Surrogate-model predictions

According to ML-predicted HSE06, the (Hf_Ge + Sr_Ge) complex in alpha-quartz GeO₂ (P3₁21) has a binding energy (neutral defects, isolated defects minus complex) of 0.91 eV.
According to estimated HSE06, the (Bi_Si + Kᵢ) complex in diamond cubic Si (Fd3̄m) has a binding energy (Bi_Si• + Kᵢ• ⇌ (Bi_Si-Kᵢ)••, isolated defects minus complex) of -0.32 eV.
According to ML-estimated HSE06, the (Niᵢ + Oᵢ) complex in CuAu-I ordered GaInAs₂ (P4̄m2) (an ordered alloy) has a binding energy (Niᵢ• + Oᵢ× ⇌ (Niᵢ-Oᵢ)•, isolated defects minus complex) of 0.26 eV.
At the estimated HSE06 level, the (B_Al + N_O) complex in α-Al₂O₃ (R3̄c) shows a binding energy (EF at midgap, isolated defects minus complex) of 0.63 eV.
According to surrogate HSE06, the (Cl_N + V_N) complex in hexagonal GaN has a binding energy (Cl_N× + V_N× ⇌ (Cl_N-V_N)×, isolated defects minus complex) of 1.27 eV.
At the ML-predicted HSE06 level, the (Sc_Ga + Sn_Ga) complex in monoclinic Ga₂O₃ shows a binding energy (Sc_Ga× + Sn_Ga• ⇌ (Sc_Ga-Sn_Ga)•, isolated defects minus complex) of 0 eV.
According to ML-predicted HSE06, O incorporated on the F sublattice complexed with the vanadium interstitial in fluorite CaF₂ has a binding energy (O_F′ + vanadiumᵢ•• ⇌ (O_F-vanadiumᵢ)•, isolated defects minus complex) of 1.95 eV.
At the ML-estimated HSE06 level, the (La_Hf + Lu_Hf) complex in o-HfO₂ (Pca2₁) shows a binding energy (La_Hf• + Lu_Hf× ⇌ (La_Hf-Lu_Hf)•, isolated defects minus complex) of 0.79 eV.